Machine-learning estimates, not calculations

## alpha-quartz silicon dioxide, complex formed by Re on the Si site and P on the Si site
ML-estimated HSE06 results
remark: shallow levels aren't counted
charge-state transition level (-/0) referenced to the VBM: 6.3 eV

## m-zirconium dioxide, complex formed by Zn on the Zr site and Be on the Zr site
ML-predicted HSE06 results
remark: shallow levels aren't counted
charge-state transition level (-/0) referenced to the VBM: 1.31 eV

## zircon-type hafnium orthosilicate, complex formed by B on the Si site and As on the Si site
surrogate HSE06 results
remark: shallow levels aren't counted
charge-state transition level (4-/2-) referenced to the VBM: 6.76 eV

## monoclinic hafnia, complex formed by P on the O site and N on the O site
estimated HSE06 results
remark: shallow levels aren't counted
charge-state transition level (2-/0) referenced to the VBM: 3.22 eV

## β-silicon nitride, complex formed by Ta on the Si site and P on the Si site
surrogate HSE06 results
remark: shallow levels aren't counted
charge-state transition level (0/2+) referenced to the VBM: 2.93 eV

## aluminum nitride, complex formed by Ti on the Al site and Fe on the Al site
ML-HSE06 results
remark: shallow levels aren't counted
charge-state transition level (-/0) referenced to the VBM: 4.06 eV